Approximate values: calculated results with some random noise added.

For gallium sitting on aluminum or indium sites where the In0.5Al0.5As layer meets the underlying InP(001) (1.43×10¹⁴ per cm²), we find the approximate DFT-r2SCAN shift of the band offsets (In0.5Al0.5As less InP) to be about -0.03 eV.
Result for iron sitting on aluminum or gallium sites where the Al0.25Ga0.75As layer meets the underlying GaAs(001) (1.56×10¹⁴ per cm²), approximate DFT-r2SCAN level, shift of the band offsets (Al0.25Ga0.75As less GaAs): about 0.0 eV.
The approximate DFT-r2SCAN value of the shift of the band offsets (Ge less Si0.25Ge0.75) for O as an interstitial at the interface of Ge on Si0.25Ge0.75(001) (1.59×10¹⁴ per cm²) (remark: the alloy is an ordered stand-in) is about -0.02 eV.
The short answer is that the approximate DFT-r2SCAN shift of the band offsets (Si less Si0.75Ge0.25) for N_Ge or N_Si at the interface between Si and the Si0.75Ge0.25(001) substrate (0.83×10¹⁴ per cm²) (remark: another sort of site lies lower; the alloy is an ordered stand-in; a nearly equal site gives another shift) is -0.02 eV.
Within the approximate DFT-r2SCAN approximation, the shift of the band offsets (In0.5Ga0.5P less GaAs) for N in place of As or P at the interface of In0.5Ga0.5P on GaAs(001) (0.78×10¹⁴ per cm²) takes the value about -0.01 eV.
Here the shift of the band offsets (GaP less Si) for the GaP/Si(001) heterojunction with C replacing an interfacial Si atom (1.69×10¹⁴ per cm²) is given by approximate DFT-r2SCAN as about 0.0 eV.
For the shift of the band offsets (Si less Si0.75Ge0.25) of Sn_Ge or Sn_Si at the interface between Si and the Si0.75Ge0.25(001) substrate (1.66×10¹⁴ per cm²) (remark: the alloy is an ordered stand-in), approximate DFT-HSE06 yields 0.00 eV.
Approximate DFT-r2SCAN | substitutional Pb on Ge or Si sites at the Ge/Si(001) interface (1.69×10¹⁴ per cm²) | shift of the band offsets (Ge less Si) | -0.04 eV
For the shift of the band offsets (InAs less GaSb) for substitutional B on the Ga site at the InAs/GaSb(001) interface (1.33×10¹⁴ per cm²), the approximate DFT-r2SCAN value is -0.01 eV.
